Machine-learning estimates, not calculations

AlN, niobium dopant on an aluminum site neighboring a magnesium dopant on an aluminum site; ML-HSE06; binding energy of the complex (neutral pair from neutral constituents, energy cost of separating the pair) 3.84 eV
MgO [Fm-3m], interstitial Cl next to interstitial H; surrogate HSE06; binding energy of the complex (Cl_i¹⁻ + H_i¹⁻ → (Cl_i–H_i)²⁻, energy cost of separating the pair) 0.05 eV
ZnSe, nitrogen dopant on a selenium site neighboring a magnesium dopant on a zinc site; ML-predicted HSE06; binding energy of the complex (Fermi level in the middle of the gap, energy cost of separating the pair) 0.4 eV
4H-SiC [P6_3mc, no. 186], interstitial sodium atom neighboring a chlorine dopant on a carbon site; estimated HSE06; binding energy of the complex (Cl_C⁰ + Na_i¹⁺ → (Cl_C–Na_i)¹⁺, energy cost of separating the pair) 0.6 eV
ZrHfO4 [Pc, no. 7], tellurium dopant on an oxygen site neighboring an iron dopant on a zirconium site, ordered alloy structure; estimated HSE06; binding energy of the complex (Fe_Zr³⁻ + Te_O⁰ → (Fe_Zr–Te_O)³⁻, energy cost of separating the pair) 1.13 eV
Ge, substitutional tellurium dopant neighboring a substitutional carbon dopant; ML-estimated HSE06; binding energy of the complex (neutral pair from neutral constituents, energy cost of separating the pair) 0.42 eV
GaSb, silicon dopant on a gallium site neighboring an aluminum dopant on a gallium site; surrogate HSE06; binding energy of the complex (neutral pair from neutral constituents, energy cost of separating the pair) 0 eV
GaN, tungsten dopant on a gallium site neighboring an iron dopant on a gallium site; ML-HSE06; binding energy of the complex (Fe_Ga⁰ + W_Ga³⁺ → (Fe_Ga–W_Ga)³⁺, energy cost of separating the pair) -0.05 eV
bixbyite In2O3 [Ia-3, no. 206], lanthanum dopant on an indium site neighboring a boron dopant on an indium site; surrogate HSE06; binding energy of the complex (B_In¹⁺ + La_In¹⁺ → (B_In–La_In)²⁺, energy cost of separating the pair) 0.57 eV
monoclinic HfO2 [P21/c], Ca on Hf's site next to interstitial Fe; ML-estimated HSE06; binding energy of the complex (Ca_Hf²⁻ + Fe_i¹⁺ → (Ca_Hf–Fe_i)¹⁻, energy cost of separating the pair) 0.91 eV
zinc-blende SiGe, interstitial nickel atom neighboring a palladium dopant on a silicon site, ordered alloy structure; ML-predicted HSE06; binding energy of the complex (neutral pair from neutral constituents, energy cost of separating the pair) 0.48 eV
diamond cubic Si [Fd-3m], interstitial H next to interstitial vanadium (V, which isn't a vacancy); surrogate HSE06; binding energy of the complex (Fermi level at the valence band maximum, energy cost of separating the pair) 0.48 eV
low quartz (SiO2), oxygen interstitial neighboring a nitrogen dopant on an oxygen site; ML-predicted HSE06; binding energy of the complex (N_O⁰ + O_i⁰ → (N_O–O_i)⁰, energy cost of separating the pair) 2.02 eV
zinc-blende GaAs [F-43m], N on As's site next to Sb on Ga's site; estimated HSE06; binding energy of the complex (neutral pair from neutral constituents, energy cost of separating the pair) 0.74 eV
GaP, interstitial hydrogen atom neighboring an arsenic dopant on a gallium site; surrogate HSE06; binding energy of the complex (neutral pair from neutral constituents, energy cost of separating the pair) 1.46 eV
cubic diamond (C), interstitial nitrogen atom neighboring an interstitial hydrogen atom; estimated HSE06; binding energy of the complex (H_i⁰ + N_i¹⁻ → (H_i–N_i)¹⁻, energy cost of separating the pair) 2.3 eV
alpha-Al2O3 [R-3c], Mn on Al's site next to interstitial N; ML-predicted HSE06; binding energy of the complex (Mn_Al¹⁻ + N_i⁰ → (Mn_Al–N_i)¹⁻, energy cost of separating the pair) 1.1 eV
m-ZrO2, niobium dopant on a zirconium site neighboring a magnesium dopant on a zirconium site; estimated HSE06; binding energy of the complex (Mg_Zr²⁻ + Nb_Zr¹⁻ → (Mg_Zr–Nb_Zr)³⁻, energy cost of separating the pair) -0.3 eV
rutile TiO2 [P4_2/mnm, no. 136], tin dopant on a titanium site neighboring a niobium dopant on a titanium site; surrogate HSE06; binding energy of the complex (Nb_Ti¹⁺ + Sn_Ti⁰ → (Nb_Ti–Sn_Ti)¹⁺, energy cost of separating the pair) -0.06 eV
β-Si3N4, zirconium dopant on a silicon site neighboring a sulfur dopant on a nitrogen site; ML-predicted HSE06; binding energy of the complex (Fermi level at the valence band maximum, energy cost of separating the pair) 0.17 eV
β-Ga2O3 [C2/m], Mn on Ga's site next to Sb on Ga's site; surrogate HSE06; binding energy of the complex (Mn_Ga¹⁺ + Sb_Ga²⁺ → (Mn_Ga–Sb_Ga)³⁺, energy cost of separating the pair) -0.56 eV
ZrSiO4 [I4_1/amd, no. 141], zinc dopant on a zirconium site neighboring a sodium dopant on a silicon site; ML-predicted HSE06; binding energy of the complex (Na_Si⁰ + Zn_Zr¹⁻ → (Na_Si–Zn_Zr)¹⁻, energy cost of separating the pair) 1.81 eV
hafnon (HfSiO4), strontium dopant on a silicon site neighboring a germanium dopant on a hafnium site; estimated HSE06; binding energy of the complex (Fermi level at the valence band maximum, energy cost of separating the pair) 0.78 eV
molybdenite (MoS2) [P6_3/mmc, no. 194], strontium dopant on a molybdenum site neighboring an indium dopant on a molybdenum site; ML-HSE06; binding energy of the complex (Fermi level in the middle of the gap, energy cost of separating the pair) 0.05 eV